Output of a DFT surrogate for possibly hypothetical materials:

Formula	Space group	System	Functional	Remark	Result
tetragonal AgORb<sub>5</sub>SSe	P4/mmm	-	ML-HSE06	-	estimated electronic band gap 2.49 eV
rhombohedral Ca<sub>2</sub>LuO<sub>6</sub>Sb	R3	-	ML-r²SCAN	-	static relative permittivity 13.7
a-Al<sub>0.57</sub>Si<sub>0.28</sub>Hf<sub>0.15</sub>O<sub>x</sub>N<sub>y</sub> (N/(N+O) = 0.11)	-	-	ML-r²SCAN with HSE06's shift	a learned potential made the glass; this method failed a lab check	estimated Tauc bandgap E<sub>g</sub> 5.31 eV
a-Si<sub>0.38</sub>B<sub>0.36</sub>Ta<sub>0.26</sub>O<sub>1.95</sub>	-	-	ML-r²SCAN	a learned potential made the glass	ε(0) 6.33
orthorhombic AlNiSc	Cmcm	-	ML-r²SCAN	-	K<sub>0</sub> 117 GPa
monoclinic ferric titanate	C2/c	(110)-oriented surface	an ML model of the study of adsorption in HSE06 (starting from r²SCAN's structures)	-	E<sub>ads</sub> of H<sub>2</sub>O (HSE06) -0.77 eV
C49 zirconium disilicide (010)/monoclinic V<sub>2</sub>Se<sub>9</sub>(110) interface	-	-	ML-r²SCAN+rVV10 with HSE06 band edges	this method failed a lab check	Schottky barrier height for electrons 0.73 eV
monoclinic AgAlGa<sub>3</sub>Se<sub>6</sub>	P2<sub>1</sub>	-	ML-r²SCAN+rVV10	-	average electron effective mass 0.33 mₑ
Fm-3m NaCl(100) on F-43m ZnTe(110)	-	-	ML-r²SCAN+rVV10	this method failed a lab check	W<sub>sep</sub> 0.15 J m⁻²
CaHf7Ti2GeO21	P2	(10-1) surface	ML-r²SCAN	-	surface formation energy 1.42 J m⁻²
orthorhombic B<sub>4</sub>V<sub>3</sub>	Immm	-	ML-r²SCAN	-	resistivity ρ at 300 K 10.3 μΩ-cm
In0.1875Al0.8125As0.625Sb0.375/In0.625Ga0.375As on MgS0.5Te0.5(110)	-	-	ML-HSE06 + spin-orbit coupling	this method failed a lab check	E<sub>v</sub>(In<sub>0.1875</sub>Al<sub>0.8125</sub>As<sub>0.625</sub>Sb<sub>0.375</sub>) - E<sub>v</sub>(In<sub>0.625</sub>Ga<sub>0.375</sub>As) -0.02 eV
La2RuAuIn	P21/m	-	ML-r²SCAN	-	Drude plasma energy ħΩ_p 2.63 eV
film of VCo<sub>2</sub>Ga on zinc oxide (000-1)	-	-	ML-r²SCAN	-	energy per unit interface area 0.61 J m⁻²
Cs2PaUO6	Fm-3m	-	ML-HSE06	-	estimated electronic band gap 3.88 eV
triclinic As<sub>3</sub>GePSiZn<sub>2</sub>	P1	Ga<sub>Si</sub> defect	an ML model of the study of a defect (r²SCAN, against HSE06's band edges)	further charges may be stable	formation energy of the defect with the Fermi level at mid-gap, under growth conditions that favour it -0.28 eV